Machine-learning estimates, not calculations

diamond-cubic Ge, C_i interstitial next to interstitial oxygen; surrogate HSE06 (remark: shallow levels aren't counted); +1/0 charge-state transition energy above the VBM 0.1 eV
4H-SiC, Ge at a C site paired with a Si vacancy; ML-predicted HSE06 (remark: shallow levels aren't counted); ε(+1/0) above the valence band maximum 0.72 eV
Y3Al5O12 [Ia-3d], Ba_int with charge +2, garnet; ML-estimated r2SCAN; migration enthalpy 1.36 eV
α-Al2O3, C_O-Te_O complex; ML-HSE06; association energy for C_O(+4) + Te_O(+2) → C_O–Te_O(+6) 0.68 eV
C [Fd-3m], interstitial K paired with K at an interstitial site at nearest-neighbour distance; surrogate HSE06; binding energy (positive if they attract) (between neutral defects) 0.52 eV
InGaZnO4 [P2/m], B_Zn-Cd_Zn pair, an ordered alloy; ML-predicted HSE06 (remark: shallow levels aren't counted); (+2/+1) level measured from the valence band maximum 0.07 eV
HfO2 [Pca21], vacancy-mediated P diffusion, polar orthorhombic, on O's site, paired with a vacancy of O, charge +3; ML-predicted HSE06; diffusion barrier 1.73 eV
rutile GeO2, nearest-neighbour configuration of a single O interstitial and the V_Ge defect; ML-estimated HSE06; binding energy associated with v_Ge(0) + O_i(+1) + h⁺ → v_Ge–O_i(+2) 3.06 eV
diamond cubic Si [Fd-3m], F_i-Fe_i pair; ML-predicted HSE06 (remark: shallow levels aren't counted); ε(+2/+1) − E_V 0.1 eV
GaAs, As-site I with an adjacent As vacancy with charge +3, zinc-blende; ML-predicted r2SCAN; rate-limiting migration barrier 2.69 eV
wurtzite GaN [P63mc], Nb on Ga's site next to S on N's site; estimated HSE06 (remark: shallow levels aren't counted); ε(+2/+1) above the valence band maximum 1.89 eV
zinc-blende ZnSe [F-43m], Si_Zn-Si_Zn pair; surrogate HSE06 (remark: shallow levels aren't counted); +4/+2 ionization level above the VBM 1.07 eV